Machine-learning estimates, not calculations

compound & symmetry & case & method & remark & result \\
\hline
4H-silicon carbide & P63mc & pair made of a nitrogen interstitial defect and boron replacing silicon & estimated HSE06 & - & binding energy (positive if they attract) (B_Si(0) + N_i(+2) → B_Si–N_i(+2)) 2.97 eV \\
monoclinic hafnium oxide & - & pair made of nickel replacing hafnium and fluorine replacing oxygen & estimated HSE06 & shallow levels aren't counted & transition level above valence band (-1/-2) 4.84 eV \\
InGaZnO4 (IGZO) & P2/m & pair made of a manganese interstitial defect and rhenium replacing gallium, ordered alloy & ML-HSE06 & - & binding energy (positive if they attract) (Re_Ga(+1) + Mn_i(+1) → Re_Ga–Mn_i(+2)) 0.27 eV \\
rutile germanium dioxide & - & pair made of gallium replacing oxygen and fluorine replacing oxygen & ML-HSE06 & - & binding energy (positive if they attract) (between neutral defects) 2.01 eV \\